We note that Cs0.5In0.5 has an ML-estimated elastic constant C12 of 8.4 GPa.
Correction: the ML-estimated elastic constant C44 of Lu0.9Fe1.5Co4.5Sn6 is 63 GPa.